# ML estimates

When AgIn(SeO4)2 (C2/m, no. 12) is calculated with ML-r2SCAN, the estimated band gap is 1.6 eV. We ran ML-r2SCAN+rVV10 on BaCu2Se2(001) on LiBr(110) (remark: this method failed a lab check) and found that its interfacial work of separation is 0.6 J/m^2. We ran ML-r2SCAN on the (102) surface of AgScAs4 (P4/mmm) and found that its WF is 4.6 eV. When the (011) surface of Ca2GaSbO5 (Pnma) is calculated with ML-r2SCAN+rVV10, the surface energy σ is 0.9 J/m^2. We ran ML-r2SCAN on the (0001) surface of RaMgPt2O6 (P-31m, no. 162) and found that its IP is 2.2 eV. When the CdTe0.875S0.125/Mg0.25Cd0.75Te interface, (110) orientation, at the in-plane lattice constant of InSb is calculated with ML-HSE06 with spin–orbit coupling (remark: this method failed a lab check), the valence band offset ΔEv (positive if lower in the second layer) is 0.1 eV. When the (10-10) surface of LaInIrO6 (P-31c) is calculated with ML-r2SCAN+rVV10, the IP is 5.5 eV. We ran ML-r2SCAN+U on BeP2O6 (C2/m, no. 12) and found that its low-frequency dielectric constant is 4.6.